These calculated values have been blurred a little, so none is exact

Within approximate HSE, the Be_C-Ge_C complex in diamond (C) is found to have a pairing energy for Be_C^{×} + Ge_C^{×} -> (Be_C-Ge_C)^{×} (positive means attraction) of 3.58 eV.
Within approximate HSE, the O_C-P_Si complex in 3C-SiC is found to have a charge-state transition level (+3/+2) referenced to the VBM of 0.03 eV.
The C_Al-O_i complex in corundum (Al2O3) was studied in approximate HSE (remark: the host may rearrange around C_Al–O_i(+3)), where its pairing energy for C_Al^{••} + O_i^{•} -> (C_Al-O_i)^{•••} (positive means attraction) equals 1.27 eV.
Within approximate r²SCAN, migration of the C interstitial in monoclinic ZrO2 (charge state +4) is found to have a migration energy along [0 0 1] of 0.56 eV.
Ba on Hf's site next to interstitial Cu in monoclinic HfO2 (P21/c) was studied in approximate HSE, where its pairing energy for Ba_Hf′ + Cu_i^{••} -> (Ba_Hf-Cu_i)^{•} (positive means attraction) equals 0.99 eV.
Migration of the Ti interstitial in bixbyite Sc2O3 (charge state +2, unpaired electrons: 2) was studied in approximate r²SCAN, where its three-dimensional migration energy equals 2.5 eV.
Within approximate HSE, the Zn_Ga-H_i complex in GaP is found to have a pairing energy for Zn_Ga′ + H_i′ -> (Zn_Ga-H_i)′′ (positive means attraction) of -0.75 eV.
The C_i-C_i complex in Si was studied in approximate HSE, where its pairing energy for Fermi energy at mid-gap (positive means attraction) equals 3.04 eV.
Within approximate HSE, C on O's site next to Ga on Hf's site in HfZrO4 (Pc) (an ordered alloy) (remark: the host may rearrange around C_O–Ga_Hf(+5); C_O–Ga_Hf(+5) may not be converged; the host may rearrange around C_O(+6); C_O(+6) may not be converged) is found to have a pairing energy for C_O^{••••••} + Ga_Hf′ -> (C_O-Ga_Hf)^{•••••} (positive means attraction) of 2.62 eV.
The Li_Ga-Mn_Ga complex in GaN was studied in approximate HSE, where its charge-state transition level (+1/0) referenced to the VBM equals 0.58 eV.
Interstitial H next to interstitial H in BN (F-43m) was studied in approximate HSE, where its pairing energy for neutral pair from neutral constituents (positive means attraction) equals 2.9 eV.
Ta migration by the interstitial mechanism in ZnTe (F-43m) (zinc-blende, charge +1, unpaired electrons: 2) was studied in approximate HSE (remark: The search reached its limit of time before it had tried every likely hop, so a lower path is likelier than usual), where its three-dimensional migration energy equals 1.18 eV.